{"compound": "diarsenic trisulfide", "space_group": "P21/c", "system": "sulfur-on-arsenic antisite defect", "method": "ML-r2SCAN+rVV10 with HSE06 band edges", "remark": "further charges may be stable", "(0/-1) level relative to the valence band maximum [eV]": 1.33}
{"compound": "yttrium molybdate", "space_group": "Pba2", "system": "hydrogen in an interstitial position", "method": "ML-r2SCAN with HSE06 band edges", "remark": "further charges may be stable", "(0/-1) level relative to the valence band maximum [eV]": 4.74}
{"compound": "BiAl2O4F", "space_group": "P32", "system": "oxygen-on-fluorine antisite defect", "method": "ML-r2SCAN with HSE06 band edges", "remark": "further charges may be stable", "(0/-1) level relative to the valence band maximum [eV]": 1.58}
{"compound": "Ti2TeO4(PO4)2", "space_group": "Pbcn", "system": "nitrogen on the oxygen site", "method": "ML-HSE06", "remark": "further charges may be stable", "(0/-1) level relative to the valence band maximum [eV]": 1.96}